Estimated by a model fitted to DFT

Compound; Space group; System; Functional; Result
tetragonal ZrO2; -; +1 state of Mo in interstitial configuration; surrogate r2SCAN; energy barrier for diffusion (excluding formation) 2.09 eV
2H-MoS2; P63/mmc; boron replacing a molybdenum atom beside aluminum at a molybdenum site; surrogate HSE06; complex binding energy with E_F at the conduction band's bottom -1.51 eV